Machine-learning estimates, not calculations

* 3C-SiC, W in interstitial configuration with charge +2: estimated HSE06 migration energy 2.18 eV